Cs₂GeSe₃ (P1̄, no. 2), Se(Ge) defect by ML-r2SCAN+rVV10 with HSE06 band edges (remark: further charges may be stable) → (1+/0) level relative to the valence band maximum 0.53 eV
SrTm2O4 (Pnma) by ML-DFT-r2SCAN → effective mass of holes 2.83 m_0
CdIn4As4S (R3m), interstitial Ag by an ML model of the study of a defect (r2SCAN+rVV10, against HSE06's band edges) (remark: further charges may be stable) → ΔE_f of the defect at midgap under optimal growth conditions for its formation 0.85 eV
SrTiSn3 (P63/mmc) by ML-DFT-r2SCAN → predicted band-gap energy 0.00 eV
PdBi₂/monolayer PtTe₂ junction by ML-r2SCAN+rVV10 → unrelaxed W_sep 0.46 J/m2
silver zinc aluminum selenide (AgZn₂AlSe₄) (I4̄2m, no. 121), V(Se)⁰ defect, under selenium-rich conditions by ML-DFT-r2SCAN → E_f 3.12 eV
RuCrSrBaO₆ (C2, no. 5) by ML-DFT-r2SCAN → electron band mass 2.9 m_0
amorphous Ge₃Sb₄₃Te₅₄ (at.%) by ML-r2SCAN+rVV10 (remark: a learned potential made the glass) → material density 5.85 g/cm³
intermetallic Hf₅Ta₂V₈W₃ (P3̄m1, no. 164) by ML-DFT-r2SCAN → predicted band-gap energy 0.00 eV
BaLa2Y3LuO10 (P-1) by ML-DFT-r2SCAN (remark: without LO-TO splitting) → highest Γ-point phonon frequency 611 cm⁻¹
interface of β-(AlₓGa₁₋ₓ)₂O₃ (x = 0.625) with β-Al₀.₂₅In₀.₂₅Ga₁.₅O₃, strained to β-AlGaO₃ (010) by an ML model of a dielectric-dependent hybrid+SOC (remark: this method failed a lab check) → conduction band offset of β-Al₀.₂₅In₀.₂₅Ga₁.₅O₃ with respect to β-Al₁.₂₅Ga₀.₇₅O₃ -1.43 eV
ytterbium thallium palladium oxide (YbTl₃PdO₄) (P3, no. 143) by ML-DFT-r2SCAN → formation energy from the elements -1.40 eV atom⁻¹
Sc2Pd5Bi3 (Pc) by ML-r2SCAN+rVV10 → B_0 107 GPa
yttrium nickel rhodium arsenide (Y₂Ni₃RhAs₄) (P4̄m2, no. 115) by ML-DFT-r2SCAN → predicted band-gap energy 0.00 eV
interface of InₓAl₁₋ₓP (x = 0.875) with Al₀.₆₂₅Ga₀.₃₇₅As₀.₄₃₇₅Sb₀.₅₆₂₅, strained to InAs (001) by ML-HSE06+SOC (remark: this method failed a lab check) → valence band offset of In₀.₈₇₅Al₀.₁₂₅P with respect to Al₀.₆₂₅Ga₀.₃₇₅As₀.₄₃₇₅Sb₀.₅₆₂₅ -0.48 eV
tetragonal Cu₂ZnSiTe₄(001) with a tetragonal TiH₂(101) overlayer by ML-r2SCAN+rVV10 with HSE06 band edges (remark: this method failed a lab check) → electron Schottky barrier 0.33 eV
Ag(111)/monolayer ZrSe₂ junction by ML-r2SCAN+rVV10 with HSE06 band edges (remark: this method failed a lab check) → electron Schottky barrier 0.21 eV
film of Ta₃Cd on a-ZrO₂ by ML-DFT-r2SCAN (remark: a learned potential made the glass; this method failed a lab check) → effective workfunction Φ_eff 3.86 eV
P63/mmc Nd(0001) on P21/m HfSe3(10-1), fit 2 by ML-r2SCAN+rVV10 with HSE06 band edges (remark: this method failed a lab check; 4f levels left out) → electron Schottky barrier 0.28 eV
La₂O₆Se (C2/c, no. 15), (101) facet by ML-r2SCAN+rVV10 → surface energy per unit area 0.83 J/m2
tetragonal Pb₂ZrTiO₆(110) [perovskite (100)]/hexagonal MoTe₂(0001) interface by ML-r2SCAN+rVV10 with HSE06 band edges → valence band offset of Pb₂ZrTiO₆ with respect to MoTe₂ -0.54 eV
Si0.0625Ge0.9375/AlAs0.5625P0.4375 on Si0.75Ge0.25(001) by ML-HSE06+SOC (remark: this method failed a lab check) → conduction band offset of AlAs₀.₅₆₂₅P₀.₄₃₇₅ with respect to Si₀.₀₆₂₅Ge₀.₉₃₇₅ -0.33 eV
NiAl(110)/monolayer PtS₂ junction by ML-r2SCAN+rVV10 → unrelaxed W_sep 1.35 J/m2
LiCrTe₂O₆ (P2₁, no. 4), (010) facet by ML-DFT-r2SCAN → ionisation energy 5.59 eV